Estimates, from a fitted model

For each compound: ML-estimated band gap [electronvolts]; ML-estimated atomic volume [Å³]; ML-estimated melting temperature T_m [K]
Ba2ZnAg2(SeO)2 = 1.80 20 1467
RbEuBr₄ = 2.60 36 847
SrZr0.99Cr0.01O3 = 5.19 13.7 2935
Rb₁₂Ce₃Bi₂Cl₂₇ = 3.06 34 848
Cu₂.₀₅Mn₀.₉₈Sn₀.₇₄₂₅Pb₀.₂₄₇₅Se₄ [#121] = 1.19 24 975
AgZnSe = 1.08 19.8 1172
Cs4Pt(PbI4)3 = 1.60 45 812
Ge₀.₉₅Si₀.₀₅ = 0.77 23 998